Predictions of a model fitted to DFT for real and hypothetical materials (not simulated directly):

[ML-r2SCAN+rVV10] TaSi2 (0001)/ScPdSb (100) stack (remark: this method failed a lab check): work of separation per unit area = 2.39 J m-2
[ML-r2SCAN+rVV10] Al (111)/NaTlO2 (10-14) stack (remark: this method failed a lab check): work of separation per unit area = 2.86 J m-2
[ML-r2SCAN+rVV10] SnO2 (110)/CuInSe2 (110) stack, coincidence cell 2 (remark: this method failed a lab check): work of separation per unit area = 0.95 J m-2
[ML-r2SCAN+rVV10] Cmcm ZrGe2(010) on P21/m HfSe3(001) (remark: this method failed a lab check): work of separation per unit area = 1.55 J m-2
[ML-r2SCAN+rVV10] SrMoO4 (001)/CsPbCl3 (100) stack (remark: this method failed a lab check): work of separation per unit area = 0.51 J m-2
[ML-r2SCAN+rVV10] Sr3BiN (110)/hexagonal MoTe2 (0001) stack (remark: this method failed a lab check): work of separation per unit area = 0.50 J m-2
[ML-r2SCAN+rVV10] PtP2 (100)/hexagonal BN (0001) stack (remark: this method failed a lab check): work of separation per unit area = 0.32 J m-2
[ML-r2SCAN+rVV10] AgScO2 (01-12)/orthorhombic BaTiO3 (100) stack (remark: this method failed a lab check): work of separation per unit area = 1.31 J m-2